These calculated values have been blurred a little, so none is exact

compound; symmetry; system; functional; remark; result
α-Al2O3; -; missing aluminum atom beside a Mg_Al substitution; approximate HSE06; "Mg_Al–v_Al(-4) may not be converged; Mg_Al–v_Al can rearrange into a lower defect"; ε(-3/-4) referenced to the valence band edge 2.74 eV
4H-SiC; P63mc; 1NN complex of an interstitial O atom with the F interstitial; approximate HSE06; -; binding energy (positive if they attract) (F_i(-1) + O_i(0) → F_i–O_i(-1)) 1.26 eV
monoclinic HfO2; P21/c; interstitial H next to interstitial O; approximate HSE06; -; pair binding energy (H_i(+1) + O_i(+1) → H_i–O_i(+2)) -0.08 eV
fcc Ni; -; Mg on the Ni site paired with a Ni vacancy; approximate r2SCAN; -; long-range migration barrier (in all three dimensions) 1.11 eV
alpha-quartz SiO2; P3221; nearest-neighbour configuration of the Ga_Si substitutional defect and substitutional Mg on the Si site; approximate HSE06; -; charge-conserving binding energy for Ga_Si(-1) + Mg_Si(-1) → Ga_Si–Mg_Si(-2) -0.39 eV
AlAs; F-43m; mobile interstitial Zr with charge +1, zinc-blende, unpaired electrons: 3; approximate HSE06; If the spin changes on the way, to 1 unpaired electrons, the barrier in r2SCAN could be as low as 1.82 eV; rate-limiting migration barrier (in all three dimensions) 2.37 eV
CaF2; Fm-3m; Ta migration by the interstitial mechanism, fluorite-type, charge +2, unpaired electrons: 1; approximate r2SCAN; -; kinetic barrier to long-range diffusion (in all three dimensions) 3.61 eV
monoclinic ZrO2; P21/c; nearest-neighbor pair of substitutional Ta on the Zr sublattice and Al replacing a Zr atom; approximate HSE06; "the host may rearrange around Al_Zr–Ta_Zr(+2); the host may rearrange around Al_Zr(+1)"; binding energy of the +2 complex -0.48 eV
β-Ga2O3; C2/m; Ge_Ga-V_Ga pair; approximate HSE06; v_Ga can rearrange into a lower defect; binding energy (positive if they attract) (Ge_Ga(+1) + v_Ga(-1) → Ge_Ga–v_Ga(0)) 0.66 eV
cubic Y2O3; Ia-3; Hf in place of one Y atom beside Al at an Y site; approximate HSE06; -; energy gain upon Al_Y(0) + Hf_Y(+1) → Al_Y–Hf_Y(+1) -0.11 eV
quartz-type GeO2; -; aluminum on the germanium site next to a V_O vacancy; approximate HSE06; a lower state of Al_Ge–v_O(+2) may be missing; pair binding energy at total charge +2 1.02 eV
silicon; -; C atom at an interstitial site beside a C_Si substitution; approximate HSE06; -; binding energy (positive if they attract) (C_Si(0) + C_i(-1) → C_Si–C_i(-1)) 1.21 eV
HfZrO4; Pc; single C atom replacing O paired with substitutional Y on the Zr site at nearest-neighbour distance, an ordered alloy; approximate HSE06; -; reaction energy gain for C_O(0) + Y_Zr(-1) → C_O–Y_Zr(-1) 0.18 eV
wurtzite GaN; -; complex of Mg in place of one Ga atom and a missing Ga atom; approximate HSE06; "Mg_Ga–v_Ga(-4) may not be converged; Mg_Ga–v_Ga can rearrange into a lower defect"; -3/-4 ionization level above the VBM 2.95 eV
zinc-blende GaP; F-43m; N on the P sublattice immediately neighbouring the O_P substitutional defect; approximate HSE06; -; binding energy (attraction positive) for N_P(0) + O_P(-1) → N_P–O_P(-1) 0.34 eV